Learned estimates of DFT results for known or invented materials (not calculations)

| crystal | symmetry | system | method | remark | result |
|---|---|---|---|---|---|
| NiAl(110) coating on PbWO4(101) (scheelite structure) | - | - | ML-r2SCAN+rVV10 | this method failed a lab check | interface separation energy 0.58 J/m^2 |
| film of rhombohedral Pt3Te4(0001) on tetragonal SnO2(110), coincidence cell 2 | - | - | ML-r2SCAN+rVV10 with HSE06 band edges | this method failed a lab check | Schottky barrier Φn -0.31 eV |
| CaY4Cd3O9 | C2/c, #15 | - | ML-PBE0 | - | ε∞ 4.28 |
| KLu2O4 | Fd-3m, #227 | - | ML-r2SCAN+rVV10 | - | formation energy per atom -3.03 eV atom⁻¹ |
| La5Pd2Ga | I4/mcm | - | ML-r2SCAN | - | ħω_p 2.16 eV |
| Sc4Pd3Au | Im-3m, #229 | - | ML-r2SCAN | - | formation energy per atom -0.89 eV atom⁻¹ |
| Te-Se-Si-Sb glass (29 at.% Se, 24 at.% Si and 17 at.% Sb, balance Te) | - | - | ML-r2SCAN+D3 | a learned potential made the glass | estimated gap without tail states 1.57 eV |
| YCd2Si8SnO5 | R-3m | - | ML-r2SCAN | - | estimated band gap 0.47 eV |
| LaBi3Mn4O12 | Pm, #6 | - | ML-r2SCAN+U | - | estimated band gap 0.09 eV |
| KTiTe2 | P-3m1 | - | ML-r2SCAN+rVV10 | - | effective mass of holes 2.10 m_e |
| Ba2YFe3O8 | P-1, #2 | - | ML-HSE06 | - | ε∞ 3.98 |
| InPSb (Sb content 31.25%)/In0.5Al0.5As0.75P0.25 heterojunction, pseudomorphic on GaAs(001) | - | - | ML-HSE06+SOC | this method failed a lab check | barrier height for holes going from InP0.6875Sb0.3125 to In0.5Al0.5As0.75P0.25 0.80 eV |
| Zr3Ti on amorphous ZrO2 | - | - | ML-r2SCAN | a learned potential made the glass | rigid work of separation 4.36 J/m^2 |
| Ti3Cu4 on a F-terminated diamond(001) substrate | - | - | ML-r2SCAN | - | γ_int -2.47 J/m^2 |
| P42/mnm ZnF2(100) on R-3c Cr2O3(01-12) | - | - | ML-r2SCAN+rVV10 with HSE06 band edges | - | barrier height for holes going from ZnF2 to Cr2O3 -2.27 eV |
| Na2Ge3Bi4Te6S4 | P-1, #2 | - | ML-r2SCAN+rVV10 | - | effective mass of holes 0.50 m_e |
| LuAl3In4F24(100) | F-43m, #216 | from the bulk band edges | ML-HSE06 | - | ionization energy 11.93 eV |
| Sc2TeS | P63/mmc | - | ML-r2SCAN | - | ħω_p 2.21 eV |
| Se-Ge-Te glass (41 at.% Ge and 3 at.% Te, balance Se) | - | - | ML-r2SCAN+D3 | a learned potential made the glass | estimated gap without tail states 1.53 eV |
| BeB2C2(100) | Pmmn, #59 | from the bulk band edges | ML-HSE06 | - | ionization energy 4.51 eV |
| In3Ga6As3Se8S | P21/m, #11 | - | ML-r2SCAN+rVV10 | - | effective mass of holes 0.91 m_e |
| CdSnAsP | I212121 | C on As's site | ML-DD-RSH-CAM | further charges may be stable | transition level ε(0/-1) measured from the VBM 0.00 eV |
| Ga2WN4(112) | I-42d, #122 | - | ML-r2SCAN | - | surface energy 1.64 J/m^2 |
| Pd16Se7 | I-43m, #217 | - | ML-r2SCAN | - | rigidity modulus 27.1 GPa |